Calculated results with some random noise added

Within approximate HSE06, the F_O substitutional defect adjacent to the O monovacancy in baddeleyite (ZrO2) (remark: at or just beyond a band edge in HSE06) is found to have a ε(-1/-2) referenced to the valence band edge of 5.24 eV.
Within approximate HSE06, a complex of fluorine at a sulfur site and titanium in place of one molybdenum atom in 2H-MoS2 (P63/mmc) is found to have a ε(0/-1) − E_V of 0.2 eV.
A B atom occupying a Si site paired with Ga substituting for Si in α-quartz SiO2 (P3221) was studied in approximate HSE06 (remark: the host may rearrange around B_Si–Ga_Si(0)), where its E(0/-1) − E_VBM equals 2.03 eV.
Within approximate HSE06, Si on Hf's site next to a vacancy of O in Hf0.5Zr0.5O2 in hafnia's polar orthorhombic form, with Hf and Zr in alternate (001) planes is found to have a transition level above valence band (-1/-2) of 4.76 eV.
Within approximate HSE06, an O vacancy in ferroelectric orthorhombic HfO2 is found to have a location of ε(-1/-2) above the valence band edge of 5.4 eV.
Within approximate HSE06, Li on the Zn sublattice with an empty Ga lattice site as its nearest neighbour in crystalline InGaZnO4, with Ga and Zn ordered in rows (remark: Li_Zn–v_Ga(0) can rearrange into a lower defect; the host may rearrange around Li_Zn–v_Ga(-1); Li_Zn–v_Ga can rearrange into a lower defect) is found to have a transition level above valence band (0/-1) of 1.8 eV.
Interstitial C with one As atom in place of a host Si atom as its nearest neighbour in silicon was studied in approximate HSE06, where its location of ε(0/-1) above the valence band edge equals 0.32 eV.
A vacant Al site as a nearest neighbour of substitutional Mg on the Al site in wurtzite AlN was studied in approximate HSE06 (remark: Mg_Al–v_Al(+2) can rearrange into a lower defect; the host may rearrange around Mg_Al–v_Al(+2); Mg_Al–v_Al can rearrange into a lower defect), where its transition level above valence band (+2/0) equals 0.14 eV.